Learned estimates of DFT results for real and hypothetical materials (not calculations)

Within ML-r2SCAN, ZnSBr2 (P2, no. 3) (T = 300 K) is found to have an isotopically pure lattice thermal conductivity of 0.6 W/(m K). GdFS2 (P21/c, no. 14) (T = 300 K) was studied in ML-r2SCAN, where its isotopically pure lattice thermal conductivity equals 2.8 W/(m K). Within ML-r2SCAN+rVV10, ScSb3Te6PbS (C2/c, no. 15) is found to have a mean lattice thermal conductivity with one isotope of each element at 300 K by the Boltzmann equation in r2SCAN of 0.7 W/(m K). Fr4P2S9 (C2/c, no. 15) was studied in ML-r2SCAN+rVV10, where its mean lattice thermal conductivity with one isotope of each element at 300 K by the Boltzmann equation in r2SCAN equals 0.4 W/(m K). La2OSe2 (P4/nmm, no. 129) was studied in ML-r2SCAN+rVV10, where its mean lattice thermal conductivity with one isotope of each element at 300 K by the Boltzmann equation in r2SCAN equals 4 W/(m K). Within ML-r2SCAN+U, CuGeSiO5 (P21/m, no. 11) (T = 300 K) is found to have an isotopically pure lattice thermal conductivity of 7 W/(m K). LiCd8Ga8Ag7Te24 (C2221, no. 20) (temperature: 300) was studied in ML-r2SCAN, where its mean lattice thermal conductivity with one isotope of each element at 300 K by the Boltzmann equation in r2SCAN equals 1.2 W/(m K). Within ML-r2SCAN, BaGeTeO6 (P312, no. 149) is found to have a mean lattice thermal conductivity with one isotope of each element at 300 K by the Boltzmann equation in r2SCAN of 8 W/(m K). Within ML-r2SCAN, cubic calcium fluoride (T = 300 K) is found to have an isotopically pure lattice thermal conductivity of 10 W/(m K). SrPdO2 (C2/m) (at 300 K) was studied in ML-r2SCAN, where its isotopically pure lattice thermal conductivity equals 13 W/(m K). Within ML-r2SCAN+rVV10, Sr10Mg2Ti2CuAs11 (P-43n, no. 218) is found to have a mean lattice thermal conductivity with one isotope of each element at 300 K by the Boltzmann equation in r2SCAN of 1.8 W/(m K). SrCa3Hf4O11 (Pm, no. 6) (T = 300 K) was studied in ML-r2SCAN, where its isotopically pure lattice thermal conductivity equals 3 W/(m K).